* RbNpV₂O₈ (#12), O vacancy diffusion, ion charge: -2, path: the easiest: ML-HSE06 on a learned potential's paths barrier height for migration 0.64 eV
* ThIr₅(0001) deposited on PbI₂(0001) [4H polytype]: ML-r2SCAN+rVV10 with HSE06 band edges (remark: this method failed a lab check) n-type barrier height 0.07 eV
* 1L ZrS₃ on a NbS₂ electrode: ML-r2SCAN+rVV10 work of separation without relaxation 0.28 J m-2
* Rb₂MgH₄ (#139): ML-r2SCAN meta-GGA total (electronic + ionic) dielectric constant 7.4